Throughout this document, values are a machine-learned model's estimates of what the named functional would produce, not calculations or measurements. Some random noise has been added.

As for the complex formed when an interstitial platinum atom joins the vacancy-centred Zn4V cluster in α-Ge, the attachment energy (one extra neutral interstitial joining a neutral cluster, positive if bound) with estimated hybrid DFT (HSE06) comes out at 2.55 eV.
Going by estimated hybrid DFT (HSE06), the pairing energy (neutral pair from neutral constituents, positive = bound) for the Zn-vacancy pair (Zn(Si)–V(Ge)) in zincblende SiGe (F-43m, ordered arrangement of the alloy atoms) should be about 1.0 eV.
With estimated hybrid DFT (HSE06), the neutral-interstitial binding energy for germanium containing an extra silver atom between lattice sites attached to a vacancy whose nearest neighbours include three P is 3.58 eV.
Estimated hybrid DFT (HSE06) predicts the binding energy (positive if they attract) (between neutral defects) for the Se_Si-Pt_i associate in zinc-blende GeSi (an ordered alloy) to be about 1.3 eV.
